Values estimated by a neural network for real and hypothetical materials (not calculations)

Crystal	Symmetry	Case	Theory	Remark	Result
a-Ge19As13Se68	-	-	an ML model of a learned potential	-	mass density ρm 3.99 g/cm^3
interface between a-Hf0.6Y0.4O1.8 and 4H-SiC	-	-	ML-r²SCAN with hybrid band edges	a learned potential made the glass; this method failed a lab check	electron barrier height 0.59 eV
Fm-3m CoSi2(111) on I-42d ZnSnP2(110)	-	-	ML-r²SCAN+rVV10	this method failed a lab check	work of separation 1.67 J m⁻²
Sn2Zn2Al5LaN10	P-1	-	ML-GW (G0W0@r²SCAN)	-	estimated band-gap energy 3.16 eV
LaMg5ScAl2In2	P-6m2	-	ML-r²SCAN	-	ΔEf -0.26 eV/atom
ZnSrTe2	Cm	Zn on the Te site	ML-r²SCAN+rVV10 with HSE06 band edges	further charges may be stable	E(-/0) - E_VBM 1.45 eV
Rh2GaZn2Na5O9	P1	-	ML-r²SCAN	-	elastic shear modulus 52 GPa
YHCl2	P63/mmc	-	ML-rev-vdW-DF2	-	estimated band-gap energy 4.17 eV
BiPbAsSe(10-14)	R3m	-	ML-r²SCAN+rVV10	-	surface energy σ 0.46 J m⁻²
Mg2TeS	Cm	F substituting for Te	ML-DD-RSH-CAM	further charges may be stable	E(0/+) - E_VBM 2.91 eV
InRu5Zr4(10-17)	R-3m	-	ML-r²SCAN	-	WF 3.92 eV
I41/amd Sn(110) on Pbca PdSe2(001)	-	-	ML-r²SCAN+rVV10	this method failed a lab check	work of separation 0.56 J m⁻²
Sr6Ba5Te10F6	Cmcm	-	ML-HSE	-	estimated band-gap energy 0.57 eV
AlPmO3(11-20)	R-3c	from the bulk band edges	ML-HSE	4f levels left out	VBM depth below vacuum 7.71 eV
GaAs1−xSbx (x = 0.5625)/GaP1−xSbx (x = 0.6875) heterostructure on InP(001)	-	-	ML-HSE06 with spin–orbit coupling	this method failed a lab check	electron barrier from GaAs0.4375Sb0.5625 into GaP0.3125Sb0.6875 0.21 eV
Li2Ra2(SO4)3	P213	-	ML-HSE	-	estimated band-gap energy 7.33 eV
Cu2Zr4S(11-1)	C2/m	-	ML-r²SCAN	-	WF 3.54 eV
SrNi2Al9	P6/mmm	neutral Al vacancy, Al-rich	ML-r²SCAN	-	defect formation energy 0.83 eV
In (101)/MgF2 (110)	-	-	ML-r²SCAN+rVV10 with HSE06 band edges	-	ΦBn 2.33 eV
CuBa	Pnma	Cu and Ba on each other's sites, charge: 0	ML-r²SCAN	-	ΔE for site exchange of a nearby atom pair 3.21 eV
Al4HgSb4Te(0001)	R3m	-	ML-r²SCAN+rVV10	-	VBM depth below vacuum 5.11 eV
CaLiB9(110)	P4/mmm	-	ML-r²SCAN	-	surface energy σ 2.10 J m⁻²
Zn2NH(0001)	R-3m	from the bulk band edges	ML-HSE	-	VBM depth below vacuum 4.98 eV
tetragonal Ta2Ni (211) on tetragonal InGaP2 (100) [zincblende (110)]	-	-	ML-r²SCAN+rVV10	this method failed a lab check	work of separation 3.11 J m⁻²
Cu12Sr	I4/mmm	-	ML-r²SCAN	-	estimated band-gap energy 0.00 eV
PtNi2CoSi8(112)	P4/mmm	-	ML-r²SCAN	-	surface energy σ 1.24 J m⁻²
a-P60Co20B20	-	-	ML-r²SCAN	a learned potential made the glass	formation energy relative to the pure elements -0.14 eV/atom
YLa2Na3S6	C2/m	-	ML-r²SCAN	-	elastic shear modulus 26.8 GPa
Cd4(C2O4)(VO4)2·2H2O	P21/c	-	ML-r²SCAN+rVV10	-	average electron effective mass 10.0 m0
AlxGa1−xN (x = 0.1875)/In0.25Al0.3125Ga0.4375N heterostructure on GaN(10−10)	-	-	ML-HSE06 with spin–orbit coupling	this method failed a lab check	hole barrier from Al0.1875Ga0.8125N into In0.25Al0.3125Ga0.4375N -0.12 eV
Ti7SnBa8O24	I4mm	-	ML-r²SCAN+U	-	estimated band-gap energy 2.41 eV
CdS1−xTex (x = 0.25)/InxAl1−xP (x = 0.75) heterostructure on In0.25Al0.75As(001)	-	-	ML-HSE06 with spin–orbit coupling	this method failed a lab check	hole barrier from CdS0.75Te0.25 into In0.75Al0.25P 0.02 eV